# A fitted model's guesses (not simulated directly)

ML-r²SCAN+rVV10 with HSE06 band edges run on Pt(001) on YF3(001) (β-YF3 structure) finished: electron injection barrier = 5.38 eV
ML-r²SCAN+rVV10 with HSE06 band edges run on Al(001)/Ca-terminated CaTiO₃(010) interface finished: electron injection barrier = 0.22 eV